ML-DFT-r2SCAN predicts that Dy2GeO5 [I41/amd] has an elastic constant (C44) of 63 GPa. ML-DFT-r2SCAN predicts that glassy Mg<sub>0.72</sub>N<sub>0.21</sub>W<sub>0.07</sub> (remark: a learned potential made the glass) has a mean bond length of 2.94 Å. ML-r²SCAN shifted to the HSE06 gap gives Li<sub>4</sub>ZrOsO<sub>6</sub> [C2] an onset of direct absorption at 10 per μm of 2.3 eV. ML-r²SCAN+rVV10 gives TaRh2Te2Se [P21/m] a lowest plasmon of 19 eV.